{"formula": "As₅MnO₄", "sg": "Pmn2₁, #31", "xc": "ML-r2SCAN+U and HSE06", "highest transverse thin-film piezoelectric coefficient e31,f [C/m²]": 0.307}
{"formula": "GaOF", "sg": "F-43m, #216", "xc": "ML-r2SCAN meta-GGA", "highest transverse thin-film piezoelectric coefficient e31,f [C/m²]": 0.59}